Calculated results with some random noise added

[approximate hybrid DFT (HSE06)] monoclinic HfO₂, H–N defect pair (Hᵢ–Nᵢ) (remark: H_i–N_i can rearrange into a lower defect; N_i can rearrange into a lower defect): association energy (Fermi level in the middle of the gap, energy released on pairing) = 0.68 eV